VBiH10C2Se4O14 (P21/c)
functional: ML-r2SCAN+U
hole effective mass mp*: 12.6 m0

amorphous La0.31Sb0.29Te0.29Sn0.11
functional: ML-r2SCAN+rVV10
remark: a learned potential made the glass
Young's modulus of elasticity: 39.5 GPa

MnSiON (Pca21)
functional: ML-r²SCAN
predicted electronic band gap: 0.04 eV

ZnPt on amorphous Al2O3 with 2 O/nm² between them
functional: ML-r²SCAN
remark: a learned potential made the glass
work of adhesion Wad for rigid separation: 2.24 J m⁻²